ML estimates for materials that may not exist (not calculations):

ML-r²SCAN run on GaNaSe2 (space group #166) (remark: without LO-TO splitting) finished: top zone-centre optical mode = 237 cm-1
ML-r²SCAN run on Be2ZnHgB2S7 (space group P-1) (remark: without LO-TO splitting) finished: top zone-centre optical mode = 771 cm-1
ML-r²SCAN run on Cs2TiOSe2 (space group P21/c) (remark: without LO-TO splitting) finished: top zone-centre optical mode = 807 cm-1
ML-r²SCAN run on MnCuBa2O6 (space group #136) (remark: without LO-TO splitting) finished: top zone-centre optical mode = 621 cm-1
ML-r²SCAN run on PbPtY (space group #189) (remark: without LO-TO splitting) finished: top zone-centre optical mode = 166 cm-1
ML-r²SCAN run on Ag2Cr2O7 (silver bichromate) (space group #2) (remark: without LO-TO splitting) finished: top zone-centre optical mode = 971 cm-1
ML-r²SCAN run on LaBO2Te (space group Cmc21) (remark: without LO-TO splitting) finished: top zone-centre optical mode = 1533 cm-1
ML-r²SCAN run on Nb2CdMg2Li4S9 (space group #12) (remark: without LO-TO splitting) finished: top zone-centre optical mode = 394 cm-1
ML-r²SCAN+U run on CrCaNaF6 (space group #163) (remark: without LO-TO splitting) finished: top zone-centre optical mode = 577 cm-1
ML-r²SCAN+U run on LaDyO3 (space group R-3c) (remark: without LO-TO splitting) finished: top zone-centre optical mode = 641 cm-1
ML-r²SCAN+rVV10 run on HgBaSe2 (space group #26) (remark: without LO-TO splitting) finished: top zone-centre optical mode = 220 cm-1
ML-PBE0 run on Al7O3(PO4)5 (space group C2) (remark: without LO-TO splitting) finished: top zone-centre optical mode = 1263 cm-1
ML-r²SCAN+rVV10 run on TlGaS2 (thallium thiogallate) (space group #140) (remark: without LO-TO splitting) finished: top zone-centre optical mode = 381 cm-1
ML-r²SCAN run on Na3BiSb2S6 (space group P-1) (remark: without LO-TO splitting) finished: top zone-centre optical mode = 315 cm-1
ML-r²SCAN run on C20H15NO (space group #2) (remark: without LO-TO splitting) finished: top zone-centre optical mode = 3220 cm-1
ML-r²SCAN run on Nd2GePbO7 (space group #227) (remark: without LO-TO splitting) finished: top zone-centre optical mode = 679 cm-1